Compound	Symmetry	Case	Functional	Antisite pair formation energy (nearby sites) [eV]
LiO3V	#148	paired Li-on-V and V-on-Li antisites, charge: 0	ML-r2SCAN meta-GGA	2.45
Cu2Zn	#140	paired Zn-on-Cu and Cu-on-Zn antisites, charge: 0	ML-r2SCAN meta-GGA	0.29
Al2Be3O18Si6 beryl	-	paired Si-on-Al and Al-on-Si antisites, charge: 0	ML-r2SCAN meta-GGA	2.33
HfNi	#148	paired Ni-on-Hf and Hf-on-Ni antisites, charge: 0	ML-r2SCAN meta-GGA	2.82
Mg2PdZr	#63	paired Pd-on-Mg and Mg-on-Pd antisites, charge: 0	ML-r2SCAN meta-GGA	1.31
Rh3RuTa4Y2	#174	paired Rh-on-Ru and Ru-on-Rh antisites, charge: 0	ML-r2SCAN meta-GGA	-0.08
Cr3CuNi3Pt	#55	paired Ni-on-Pt and Pt-on-Ni antisites, charge: 0	ML-r2SCAN meta-GGA	-0.11
La2Mn5S7	#9	paired Mn-on-La and La-on-Mn antisites, charge: 0	ML-r2SCAN meta-GGA	1.79
Fe7Rh	#143	paired Rh-on-Fe and Fe-on-Rh antisites, charge: 0	ML-r2SCAN meta-GGA	-0.21
InO4Rb2Sc	#164	paired Rb-on-Sc and Sc-on-Rb antisites, charge: 0	ML-r2SCAN meta-GGA	3.61
SrSn2Ag	Cmcm	Ag and Sn on each other's sites, charge: 0	ML-r2SCAN meta-GGA	0.42
AlCa8Cu2	#12	paired Cu-on-Ca and Ca-on-Cu antisites, charge: 0	ML-r2SCAN meta-GGA	1.45
Pt3V	#59	paired Pt-on-V and V-on-Pt antisites, charge: 0	ML-r2SCAN meta-GGA	1.20
CPbSc3	#221	paired C-on-Pb and Pb-on-C antisites, charge: 0	ML-r2SCAN meta-GGA	6.36
RuGa2	I4/mcm	Ru and Ga on each other's sites, charge: 0	ML-r2SCAN meta-GGA	2.24
ordered Ba0.5Ca0.5GeN2	#195	paired Ge-on-Ba and Ba-on-Ge antisites, charge: 0	ML-r2SCAN meta-GGA	5.42
ordered HfGe0.75Si0.25	#11	paired Ge-on-Si and Si-on-Ge antisites, charge: 0	ML-r2SCAN meta-GGA	0.03
Co3Mg	#187	paired Co-on-Mg and Mg-on-Co antisites, charge: 0	ML-r2SCAN meta-GGA	0.44
Cu3VS4	P-43m	Cu and V on each other's sites, charge: 0	ML-r2SCAN meta-GGA	3.02
LiInSeS	P3m1	Li and Se on each other's sites, charge: 0	ML-r2SCAN+rVV10	2.69
BaO6SrTaY	#146	paired O-on-Ta and Ta-on-O antisites, charge: 0	ML-r2SCAN meta-GGA	10.76
AlCu2Pd6	#69	paired Al-on-Cu and Cu-on-Al antisites, charge: 0	ML-r2SCAN meta-GGA	0.17
AlGa2N3	#36	paired Al-on-Ga and Ga-on-Al antisites, charge: 0	ML-r2SCAN meta-GGA	0.04
SiV3	#221	paired V-on-Si and Si-on-V antisites, charge: 0	ML-r2SCAN meta-GGA	1.31
CoSn	#123	paired Co-on-Sn and Sn-on-Co antisites, charge: 0	ML-r2SCAN meta-GGA	2.45
BaCu	Pm-3m	Cu and Ba on each other's sites, charge: 0	ML-r2SCAN meta-GGA	2.98
CaO2Ti	#166	paired Ti-on-Ca and Ca-on-Ti antisites, charge: 0	ML-r2SCAN+U	1.75
Ca3O8P2	#64	paired P-on-Ca and Ca-on-P antisites, charge: 0	ML-r2SCAN meta-GGA	6.10
CaIrGe2	Immm	Ge and Ir on each other's sites, charge: 0	ML-r2SCAN meta-GGA	1.81
Ga3Pd	#62	paired Pd-on-Ga and Ga-on-Pd antisites, charge: 0	ML-r2SCAN meta-GGA	0.88
AuFe18GaGe4	#123	paired Fe-on-Ga and Ga-on-Fe antisites, charge: 0	ML-r2SCAN meta-GGA	0.03